Learned estimates of DFT results for possibly hypothetical materials

Within ML-r²SCAN+D3, amorphous Ga–Ge–As–Se–S (8 at.% Ga, 15 at.% Ge, 24 at.% As, 42 at.% Se and 11 at.% S) (remark: a learned potential made the glass) is found to have an estimated energy gap excluding band tails of 1.65 eV. Within ML-r²SCAN, the (111) surface of HfZrZn (space group Fmmm) is found to have a surface energy of 1.87 J/m². Within an ML model of a learned potential, amorphous As30Ge12Sb11S47 is found to have a mass density (ρ) of 3.54 g/cc. Within ML-r²SCAN, a single Zn ↔ Ta site swap in TaPt9Zn2 (space group P4/mmm) (charge: 0) is found to have a total energy change on exchanging the positions of two nearby atoms of 0.09 eV. Within ML-r²SCAN+U, a neutral O vacancy in Mg2CuTeO6 (space group P21/c) (O-rich) is found to have a defect formation enthalpy ΔHf of 2.94 eV. CuMg2AlS4 (space group P-1) was studied in ML-r²SCAN, where its high-frequency dielectric constant ε∞ (r2SCAN) equals 4.89. Within ML-r²SCAN, LaY2In9 (space group P4/mmm) is found to have an estimated Eg of 0.00 eV. Within an ML model of a dielectric-dependent hybrid + spin-orbit coupling, the BaxPb1−xSnO3 (x = 0.5)/NaTaO3 heterojunction on YLuO3(001) (remark: this method failed a lab check) is found to have a hole barrier from the first layer into the second layer of 0.12 eV. Within ML-r²SCAN, Hf2VPt (space group P4/mmm) is found to have a modulus of rigidity of 61 GPa. Within ML-HSE, GeC3 (space group F-43m) is found to have an estimated Eg of 2.53 eV. The (301) surface plane of AlTa8 (space group I4/mmm) was studied in ML-r²SCAN, where its work function Φ equals 4.77 eV. Within ML-r²SCAN+rVV10, a neutral Po vacancy defect in Sn2PoS6 (space group P-31m) (at the Po-rich extreme) is found to have a defect formation enthalpy ΔHf of 3.46 eV.